Properties predicted by machine learning for real and hypothetical materials (not first-principles results).

ML-r²SCAN+rVV10 run on Al3Sc(111) on rutile-structured SnO2(101) (remark: this method failed a lab check) finished: ideal work of separation = 2.95 J/m²